Estimated by a model fitted to DFT

According to estimated HSE06, interstitial Na next to interstitial vanadium (V, which isn't a vacancy) in diamond cubic Si (space group Fd-3m) (remark: shallow levels aren't counted) has a donor ionization energy (+/0) of 0.22 eV.
According to ML-HSE06, Al replacing B neighboring interstitial vanadium in hexagonal boron nitride (remark: shallow levels aren't counted) has a transition level below conduction band (+2/+1) of 3.73 eV.